Surrogate-model predictions

With ML-r2SCAN+rVV10, we obtain for the cubic Ir(100)/cubic MgAl₂O₄(100) interface (remark: this method failed a lab check: work of separation) a work per unit area to separate the interface into two free surfaces of 1.89 J/m2.

Calculations on the triclinic CaGe₂O₅(010)/cubic LaN(100) interface with ML-r2SCAN+rVV10 yield a work per unit area to separate the interface into two free surfaces of 0.7 J/m2.

With ML-r2SCAN+rVV10, we obtain for the cubic LiZn(110)/cubic Ag₂O(110) interface (remark: this method failed a lab check: work of separation) a work per unit area to separate the interface into two free surfaces of 2.83 J/m2.

With ML-r2SCAN+rVV10, we obtain for the L12 ScRh₃(110)/cubic RuS₂(100) interface (remark: this method failed a lab check: work of separation) a work per unit area to separate the interface into two free surfaces of 2.64 J/m2.